# Approximate values from a learned model for materials that may not exist

- C(001) (diamond structure) with a CuPd(110) overlayer: ML-r2SCAN+rVV10 (remark: this method failed a lab check) contact angle (CA) 46 degrees
- PtCoO₂(01−12) (delafossite type) with an AgMg(110) overlayer: ML-r2SCAN+rVV10 (remark: this method failed a lab check) contact angle (CA) 4 degrees
- AlPO₄(10−12) (berlinite type) with a Fe(110) overlayer: ML-r2SCAN+rVV10 (remark: this method failed a lab check) contact angle (CA) 128 degrees
- O-terminated PtCoO₂(0001) (delafossite type) with a CoAl(110) overlayer: ML-r2SCAN+rVV10 (remark: this method failed a lab check) contact angle (CA) 69 degrees